Estimated by a model fitted to DFT

## ferroelectric orthorhombic HfO2 (100)/bixbyite Lu2O3 (100)
ML-r2SCAN+rVV10 results
work of separation: 2.32 J/m²

## orthorhombic ScSi (010)/rhombohedral Bi (0001)
ML-r2SCAN+rVV10 results
work of separation: 0.92 J/m²